Estimated by a model fitted to DFT

surrogate r2SCAN+rVV10 predicts that cubic GaN(110) grown on orthorhombic BeO2H2(001) has an ideal work of separation of 1.96 J/m2.
surrogate r2SCAN+rVV10 predicts that orthorhombic NbB(001) grown on orthorhombic WP2(021) has an ideal work of separation of 3.11 J/m2.
surrogate r2SCAN+rVV10 predicts that orthorhombic TaB(001) grown on tetragonal NbRu(110) has an ideal work of separation of 5.68 J/m2.
surrogate r2SCAN+rVV10 predicts that Ccce AuSn4(010) on P63/mmc Ta2GaC(0001) has an ideal work of separation of 3.25 J/m2.
surrogate r2SCAN+rVV10 predicts that cubic YH2(111) grown on cubic InAs(100) (remark: this method failed a lab check: work of separation) has an ideal work of separation of 1.44 J/m2.
surrogate r2SCAN+rVV10 gives the CoAl(110)/berlinite-type AlPO4(10−12) interface (remark: this method failed a lab check: a work of adhesion's change between two substrates) an ideal work of separation of 0.78 J/m2.
surrogate r2SCAN+rVV10 gives cubic Mo(110) grown on hexagonal AuSn(0001) an ideal work of separation of 3.31 J/m2.
surrogate r2SCAN+rVV10 gives cubic TaN(100) grown on cubic SnTe(110) (remark: this method failed a lab check: work of separation) an ideal work of separation of 1.12 J/m2.